# ML estimates for materials that may not exist

- Mg3RhAu2Sn3 [Pca21]: ML-r2SCAN resistivity times mean free path along best axis 13.5 ×10⁻¹⁶ Ω m²
- YIrSi [Pnma]: ML-r2SCAN resistivity times mean free path along best axis 21.4 ×10⁻¹⁶ Ω m²